Approximate values from a learned model for possibly hypothetical materials.

We ran ML-HSE06 + spin-orbit coupling on In$_{0.75}$Ga$_{0.25}$As/Hg$_{0.1875}$Cd$_{0.0625}$Mg$_{0.75}$Se, pseudomorphic on InP(001) (remark: this method failed a lab check) and found that its hole barrier from the first layer into the second is 1.25 eV.
When Mg vacancy in Mg3B2N4 (I213) is calculated with ML-r2SCAN with HSE06 band edges (remark: further charges may be stable), the transition level above valence band (+1/0) is 0.80 eV.
When a (110) slab of Sn$_{6}$GeO$_{8}$ (F$\bar{4}$3m) is calculated with an ML model of the study of adsorption in HSE06+D4 (starting from r2SCAN's structures), the adsorption energy of CO by HSE06+D4 is -0.46 eV.
We ran ML-r²SCAN on H-terminated diamond(110) contacted by Sb and found that its interface energy is -0.46 J/m².
We ran ML-r²SCAN on AlGaN$_{2}$(0001) contacted by RuO$_{2}$ and found that its interface energy is -2.28 J/m².
We ran ML-r2SCAN+rVV10 with HSE06 band edges on Ga$_{2}$AsP(112) [zincblende (110)] on InP(100) and found that its valence offset (film less substrate) is 0.20 eV.
When Al$_{8}$O$_{7}$Cl$_{8}$ (P2$_{1}$/m) is calculated with ML-r2SCAN+rVV10, the shear modulus is 32.1 GPa.
When Ag$_{2}$Te$_{3}$O$_{8}$ (Cc) is calculated with ML-r²SCAN, the electron effective mass is 1.34 electron masses.
When a (421) slab of Pt$_{9}$GaSn$_{2}$ (P4/mmm) is calculated with ML-r²SCAN, the work function is 4.97 eV.
When a (001) slab of Cd$_{2}$Zn$_{2}$PS$_{2}$Br (P2$_{1}$) is calculated with ML-r²SCAN, the surface energy is 0.33 J/m².
When a (001) slab of AuSnTe$_{2}$ (C2/c) is calculated with ML-r2SCAN+rVV10, the work function is 4.74 eV.
When MgZr2Cu2 (P4/mbm) is calculated with ML-r²SCAN, the estimated band gap is 0.00 eV.
When NaLiZnS$_{2}$ (P3m1) is calculated with an ML model of an optimally tuned hybrid with spin-orbit coupling, the estimated band gap is 3.94 eV.
We ran ML-RPBE on a (010) slab of orthorhombic Ce$_{3}$Al$_{11}$ and found that its adsorption energy of H by RPBE is -0.31 eV.
We ran ML-r²SCAN on a crystalline W$_{3}$AlN$_{4}$ gate on HfO$_{2}$, interfacial oxygen 4.5 nm⁻² (remark: a learned potential made the glass; this method failed a lab check) and found that its effective work function is 4.45 eV.
We ran ML-r²SCAN on In$_{2}$AlP$_{3}$ (P3m1) and found that its bulk modulus is 74 GPa.
When Lu$_{2}$Mo$_{2}$O$_{7}$(110) (Fd$\bar{3}$m) on BaSnO$_{3}$(100) is calculated with ML-r2SCAN+rVV10 with HSE06 band edges, the valence offset (film less substrate) is 1.72 eV.
We ran ML-r2SCAN+rVV10 on Fr$_{2}$CuNiBi$_{2}$Cl$_{10}$ (C2/m) and found that its hole mass is 3.4 m_e.
We ran ML-r²SCAN on LaAlO$_{3}$ (R$\bar{3}$c) and found that its mean lattice thermal conductivity with one isotope of each element at 300 K by the Boltzmann equation in r2SCAN is 9.9 W/(m K).
We ran ML-r2SCAN+rVV10 with HSE06 band edges on the K(100)/AlInN$_{2}$(010) [wurtzite (10-10)] contact (remark: this method failed a lab check) and found that its electron barrier is 0.75 eV.
When Sr$_{3}$Zn$_{2}$Cu$_{3}$Ni$_{3}$ (I4$_{1}$/amd) is calculated with ML-r²SCAN, the estimated band gap is 0.00 eV.
We ran ML-r2SCAN+rVV10 on the (103) surface of MgInAl2 (P4mm) and found that its work function is 3.96 eV.
We ran ML-r2SCAN+D3 on a-Ga$_{28}$Ge$_{10}$Si$_{11}$S$_{51}$ (remark: a learned potential made the glass) and found that its formation energy is -0.48 eV/atom.
We ran ML-r²SCAN on the dilute limit of Zn doping in Pt and found that its heat of solution from its element is -1.56 eV.
When Fe$_{2}$CoTa$_{2}$O$_{8}$ (C2/c) is calculated with ML-r2SCAN+U, the bulk modulus is 162 GPa.
When Hg$_{0.5}$Zn$_{0.5}$Te/Cd$_{0.1875}$Mg$_{0.8125}$Te, pseudomorphic on CdTe(001) is calculated with ML-HSE06 + spin-orbit coupling (remark: this method failed a lab check), the hole barrier from the first layer into the second is 0.86 eV.
We ran ML-r2SCAN+U on CaMn$_{2}$O$_{4}$ (P$\bar{6}$) (remark: without LO-TO splitting) and found that its highest zone-center phonon is 673 cm⁻¹.
When Sr4NiZn3 (Pmm2) is calculated with ML-r²SCAN, the estimated band gap is 0.00 eV.
We ran ML-HSE06 on Sc vacancy in YScIn2O6 (R3) (remark: further charges may be stable) and found that its transition level above valence band (+1/0) is 1.41 eV.
When the corundum-structured Ga$_{2}$O$_{3}$(11$\bar{2}$0)–Cu(001) interface is calculated with ML-r2SCAN+rVV10 with HSE06 band edges, the electron barrier is 0.77 eV.
When Y$_{4}$N$_{2}$O$_{2}$S (I$\bar{4}$) (at 300 K) is calculated with ML-r²SCAN, the isotopically pure lattice thermal conductivity is 9.8 W/(m K).
When antisite cadmium on the tellurium sublattice (CdTe) in CdZnBe$_{2}$Te$_{4}$ (I$\bar{4}$) is calculated with ML-HSE06 (remark: further charges may be stable), the transition level above valence band (0/-1) is 1.78 eV.